# Predictions of a model fitted to DFT for known or invented materials

| Formula | Space group | Theory | Highest polar longitudinal frequency [cm-1] |
|---|---|---|---|
| Ra$_2$SrCr$_3$O$_{12}$ | P2$_1$/c | ML-r2SCAN meta-GGA | 1020 |
| NaCd$_2$GaTe$_4$ | Pmn2$_1$ | ML-r2SCAN and r2SCAN+rVV10 | 222 |
| SrYMo2O8 | I-4 | ML-r2SCAN+U and HSE06 | 881 |
| tristrontium uranate (Sr$_3$UO$_6$) | R$\bar{3}$ | ML-r2SCAN meta-GGA | 661 |
| Ca$_4$PdO$_6$ | R$\bar{3}$c | ML-r2SCAN meta-GGA | 629 |
| AgCd2(PO4)2 | P-1 | ML-r2SCAN and HSE06 | 1180 |
| Mg$_2$Nb$_2$O$_7$ | C2/c | ML-r2SCAN meta-GGA | 970 |
| MgAl2Zn2Se6 | P-1 | ML-r2SCAN meta-GGA | 416 |